Q: What does ML-DFT-r2SCAN give for neodymium oxyselenide [P3̄m1, trigonal] (temperature: 300)?
A: The κL (avg., isotopically pure, 300 K, r2SCAN-BTE) is 14.8 W/(m·K).

Task: estimate the ML-DFT-r2SCAN result for CdAl2O4 [R-3m].
Answer: κL (avg., isotopically pure, 300 K, r2SCAN-BTE) 16.6 W/(m·K)

Task: estimate the ML-r2SCAN+rVV10 result for FrPmS₂ [R3̄m, rhombohedral] (temperature: 300).
Answer: κL (avg., isotopically pure, 300 K, r2SCAN-BTE) 3.11 W/(m·K)

Task: estimate the ML-r2SCAN+rVV10 result for Sr5SnS6 [C2/m] (at 300 K).
Answer: lattice thermal conductivity κ_pure of isotopically pure material 2.95 W/(m·K)

Q: What does ML-DFT-r2SCAN give for Rb₆Ge₂S₇ [P2₁/c, monoclinic] (temperature: 300 K)?
A: The lattice thermal conductivity κ_pure of isotopically pure material is 0.36 W/(m·K).

Q: What does ML-r2SCAN+U give for ordered Al₀.₂₅Ga₀.₇₅FeCu₂O₅ [Cc, monoclinic] (temperature: 300 K)?
A: The lattice thermal conductivity κ_pure of isotopically pure material is 6.2 W/(m·K).

Q: What does ML-DFT-r2SCAN give for silver lanthanum tungstate [C2/m, monoclinic] (temperature: 300)?
A: The κL (avg., isotopically pure, 300 K, r2SCAN-BTE) is 1.27 W/(m·K).

Q: What does ML-DFT-r2SCAN give for ZrSn4O10 [P-1]?
A: The κL (avg., isotopically pure, 300 K, r2SCAN-BTE) is 23.5 W/(m·K).

Task: estimate the ML-DFT-r2SCAN result for AlMoO₃ [C2, monoclinic] (temperature: 300 K).
Answer: lattice thermal conductivity κ_pure of isotopically pure material 20.1 W/(m·K)

Task: estimate the ML-r2SCAN+rVV10 result for LiCa₂PaBi₂As [R3m, rhombohedral].
Answer: κL (avg., isotopically pure, 300 K, r2SCAN-BTE) 2.66 W/(m·K)

Task: estimate the ML-DFT-r2SCAN result for SnVO(AsO₄) [P2₁2₁2₁, orthorhombic] (temperature: 300 K).
Answer: lattice thermal conductivity κ_pure of isotopically pure material 1.20 W/(m·K)

Q: What does ML-DFT-r2SCAN give for TaSeO₅ [P1, triclinic] (temperature: 300 K)?
A: The lattice thermal conductivity κ_pure of isotopically pure material is 2.03 W/(m·K).

Q: What does ML-DFT-r2SCAN give for SrSc2O4 [Cc] (at 300 K)?
A: The lattice thermal conductivity κ_pure of isotopically pure material is 3.7 W/(m·K).

Task: estimate the ML-DFT-r2SCAN result for ordered Mg₀.₂₅Cd₀.₂₅Zn₀.₅O [I4̄2m, tetragonal].
Answer: κL (avg., isotopically pure, 300 K, r2SCAN-BTE) 16.2 W/(m·K)

Task: estimate the ML-r2SCAN+rVV10 result for Cs₇PrV₂Pb₆ [Cc, monoclinic] (temperature: 300).
Answer: κL (avg., isotopically pure, 300 K, r2SCAN-BTE) 0.278 W/(m·K)

Q: What does ML-r2SCAN+rVV10 give for KPdPO₄ [P4₂/mnm, tetragonal] (temperature: 300 K)?
A: The lattice thermal conductivity κ_pure of isotopically pure material is 2.72 W/(m·K).